Estimates, from a fitted model

# ML-estimated forbidden gap [electron volts]; ML-estimated polycrystalline bulk modulus [gigapascals]
ErAgSnSe3: 1.17 50.0
As2 K3 O9 Ta1: 4.42 36.3
Cs₀.₃Na₅.₇Be₈O₁₁: 5.41 71
Al₀.₉₈Ga₀.₀₂N: 6.03 210
Ba₀.₉₆LiB₃Pb₀.₀₄S₆ (Cc): 3.10 23.4
O1 Se1 Ti1 (P3̄m1): 0.45 52
CuNb₀.₀₄O₃Ta₀.₉₆: 2.14 123
CdSiSb2: 0.99 56
RbAl₀.₆Ga₂.₄S₅: 3.62 27.4
K₀.₈Ag₀.₂IO₄: 2.51 28.2
Mg3SeS2: 4.74 69
Cd1 Cr1 Cs1 Se3: 1.38 26.3
F1 Si1 Zn5: 1.42 76
Cl4 Rb1 Re1 (Pbca): 2.27 10.5
CdNi₀.₁₅Pd₀.₈₅O₃ (R3̄c): 1.32 170
KSc(SO4)2: 6.00 29.6